These calculated values have been blurred a little, so none is exact.

For the hole barrier from the film into the substrate of the F-43m AlSb(110)/P21/m Bi2In4S9(001) heterojunction, approximate r2SCAN+rVV10 with HSE06 band edges yields about 0.85 eV.
Approximate r²SCAN predicts the metastable ε(0/+) − E_v for the complex formed by P incorporated on the Si sublattice and H at an interstitial site (P_Si–H_i) in zinc blende SiC to be 0.20 eV.
The approximate PBE0 result for the ε(2-/0) − E_v of the complex formed by Al incorporated on the Si sublattice and H at an interstitial site (Al_Si–H_i) in HfSiO4 (I41/amd) is 5.2 eV.
For the Se dopant occupying Si site 2 in layer 3 of an amorphous Ti0.33(Si,Ge)0.67 contact to Si0.5Ge0.5 (1 Ge and 3 Si nearest neighbors, sample 4), the segregation energy relative to the bulk at the approximate r2SCAN (Ansatz, on VASP's structure) level of theory is -0.98 eV.
Next is H hopping between interstitial positions in HfO2 (Pca21, polar orthorhombic, charge state +1), where approximate HSE06 puts the migration barrier E_m in the [0 0 1] direction at 0.62 eV.
The predicted electron barrier from the first layer into the second layer for the interface of BaSnO3 with Sr0.5Pb0.5SnO3, strained to PrScO3 (001) (remark: this method failed a lab check: barrier for electrons), using approximate dielectric-dependent hybrid + spin-orbit coupling, is about 0.7 eV.
Property: hole barrier from Al0.25Ga0.75As into GaAs; system: the interface of Al0.25Ga0.75As on GaAs(001); approximate HSE06 value: about -0.07 eV.
The approximate r²SCAN result for the ε(-/0) − E_v of Zn incorporated on the Sn sublattice (Zn_Sn) in rutile SnO2 (P42/mnm) is about 0.2 eV.
Estimated migration barrier E_m in the [1 0 0] direction for Ga hopping between interstitial positions in HfZrO4 (Pc, ordered ferroelectric, charge state +1) (approximate HSE06): about 1.5 eV.
For Al incorporated on the Hf sublattice (Al_Hf) in polar orthorhombic HfO2 (Pca21) (remark: the host may rearrange around Al_Hf(+1)), the approximate r²SCAN ε(0/+) − E_v is about -0.13 eV.
For the segregation energy relative to the bulk for substitutional As on Ge site 2 (4 Ti, 1 Ge and 1 Si neighbors) in the amorphous Ti0.62(Si,Ge)0.38 contact film on Si0.5Ge0.5 (sample 2), the approximate r2SCAN (VASP, relaxed) value is -1.11 eV.
